These calculated values have been blurred a little, so none is exact.

With exchange and correlation described by approximate r2SCAN meta-GGA, the free energy of grain boundary segregation for N dissolved in Pt at 800 K is about -0.26 eV.
Estimated free energy of grain boundary segregation for Ir dissolved in Ru at 900 K (approximate r2SCAN meta-GGA): -0.2 eV.
This section concerns Ru dissolved in Al at 750 K, whose free energy of grain boundary segregation in approximate r2SCAN meta-GGA is -0.81 eV.
For Ru dissolved in Pd at 800 K, the free energy of grain boundary segregation expected from approximate r2SCAN meta-GGA is about 0.00 eV.
For Au dissolved in Ti at 850 K, the approximate r2SCAN meta-GGA free energy of grain boundary segregation is -0.29 eV.
Estimated free energy of grain boundary segregation for Zn dissolved in Ti at 750 K (approximate r2SCAN meta-GGA): about -0.33 eV.
The value we adopt for the approximate r2SCAN meta-GGA free energy of grain boundary segregation of B dissolved in Mo at 600 K is about -3.4 eV.
For reference, the approximate r2SCAN meta-GGA free energy of grain boundary segregation for Cl dissolved in Ni at 750 K is about -1.31 eV.
Method: approximate r2SCAN meta-GGA; property: free energy of grain boundary segregation; structure: Mo in Ni at 400 K; value: about -0.09 eV.
Going by approximate r2SCAN meta-GGA, the free energy of grain boundary segregation for Cl dissolved in Ru at 400 K should be -1.74 eV.
The approximate r2SCAN meta-GGA number for the free energy of grain boundary segregation of Ga dissolved in Co at 750 K is about -0.25 eV.
